Output of a DFT surrogate for real and hypothetical materials (not calculations):

Formula  Space group  Method  Remark  Predicted E_gap [eV]
CsDyY₂Nb₁₄O₄₀  P6̄c2, No. 188  ML-HSE06  4f levels left out  4.15
Hf₂GeO₆  P2₁2₁2₁, No. 19  ML-GW (G0W0 from r2SCAN)  -  6.70
MgTi₂VN₄  Pnma, No. 62  ML-HSE06  -  0.06
NaErP₄O₁₂  P2₁/c, No. 14  ML-HSE06  4f levels left out  7.74
Ca₈Si₂PoS₁₁  R3̄m, No. 166  ML-HSE06  -  2.16
Ca₄CeTi₃Ge₄O₂₀  P1̄, No. 2  ML-PBE0  -  4.94
Ce2S3F  Ibam  ML-HSE06  -  0.00
Cd₂OF₂  Ibca, No. 73  ML-HSE06  -  2.35
Mg2NiBi3  P-4m2  ML-HSE06  -  0.00
BaSr2Te3  P-3m1  ML-HSE06  -  2.31
MnTi2Te4  P2/m  ML-HSE06  -  0.00
NaCu₂AmF₈  I422, No. 97  ML-HSE06  -  3.23
Ca₂Mg₂ZrSi₃O₁₂  I4₁/acd, No. 142  ML-HSE06  -  6.19
HfZr₄Sc₈Ni₃O₂₄  P4mm, No. 99  ML-HSE06  -  1.02
MnFeCo3Si  P6/m  ML-HSE06  -  0.00
BaPd₉Ge₂  I4₁/amd, No. 141  ML-HSE06  -  0.00
Ba6IrN  C2/m  ML-HSE06  -  0.00
Lu₆Rh₈O₂₁  C2/c, No. 15  ML-HSE06  -  2.62
Y₂InGaSe₆  Pnma, No. 62  ML-DD-RSH-CAM with spin-orbit coupling  -  2.16
Hg₃W₂Se₉  Pmmn, No. 59  ML-HSE06  -  1.51
KRa3NpO6  R-3c  ML-HSE06  -  2.97
Th₂PH₉C₉N₄O₅  P1̄, No. 2  ML-HSE06  -  4.39
Na₄PbGe₂Te₆  C2, No. 5  ML-HSE06  -  1.72
Ag2TaAs8  C2/m  ML-HSE06  -  0.00
Mn₂TiSe₄  C222, No. 21  ML-HSE06  -  0.75
CaW₆O₁₂  R3̄, No. 148  ML-HSE06  -  2.74
Sc₂PtO₅  P2₁, No. 4  ML-HSE06  -  3.37
Li₄V₂O₇  P2₁2₁2₁, No. 19  ML-HSE06  -  5.22
Cu₂₃MnO₂₄  P1̄, No. 2  ML-HSE06  -  1.99
BaHfTi₂O₇  P1̄, No. 2  ML-HSE06  -  4.64
Sr₂US₄  Pbam, No. 55  ML-HSE06  -  2.38
Ba6Ca6As4Se3S3  C2/m  ML-HSE06  -  1.58